Sr as a dilute alloying solute in A15 wolfram was studied in ML-r2SCAN meta-GGA, where its heat of solution ΔH_sol from the pure element equals 6.5 eV. Within an ML model of the study of adsorption in HSE06+D4 (starting from r²SCAN+rVV10's structures), the (110) surface plane of CaCrSb (P4/nmm) is found to have a ΔE_ads(CO) at the HSE06-D4 level of -1.3 eV. Within ML-r2SCAN meta-GGA, UHfN2 (I41/amd) is found to have a B0 of 226 GPa. Within ML-r2SCAN meta-GGA, PuTh7S8O8 (Fm-3m) (remark: without LO-TO splitting) is found to have a highest-frequency Γ mode without LO–TO splitting of 513 1/cm.